ZnBe3Te4 (space group #215), H_i / an ML model of the study of a defect (r2SCAN, against HSE06's band edges) (remark: further charges may be stable) / defect formation energy for a midgap Fermi level, minimized over the allowed atomic chemical potentials: 1.76 eV
Pb4SiS5 (space group P1), N on Si's site, in the growth that favours it most / ML-r2SCAN with HSE06 band edges (remark: further charges may be stable) / defect formation energy with EF halfway between the VBM and CBM: 2.98 eV
alumina (space group #167), Mg_Al, in the growth limit that most favours this defect / ML-r2SCAN with HSE06 band edges (remark: further charges may be stable) / defect formation energy with EF halfway between the VBM and CBM: -0.51 eV
Rb2GeTe5 (space group I4/mcm), Rb on Ge's site, in the growth that favours it most / ML-r2SCAN with HSE06 band edges (remark: further charges may be stable) / defect formation energy with EF halfway between the VBM and CBM: 2.29 eV
ZrTi5O12 (space group #8), Fe_Zr, in the growth limit that most favours this defect / ML-r2SCAN with HSE06 band edges (remark: further charges may be stable) / defect formation energy with EF halfway between the VBM and CBM: 0.72 eV
Pb2SbI (space group #166), H_i / an ML model of the study of a defect (r2SCAN+rVV10, against HSE06's band edges) (remark: further charges may be stable) / defect formation energy for a midgap Fermi level, minimized over the allowed atomic chemical potentials: 1.46 eV
LiSi2N3 (space group #36), H_i, in the growth limit that most favours this defect / ML-r2SCAN with HSE06 band edges (remark: further charges may be stable) / defect formation energy with EF halfway between the VBM and CBM: 2.14 eV
MgSiO3 (space group P21/c), interstitial H / an ML model of the study of a defect (r2SCAN, against HSE06's band edges) (remark: further charges may be stable) / defect formation energy for a midgap Fermi level, minimized over the allowed atomic chemical potentials: 1.27 eV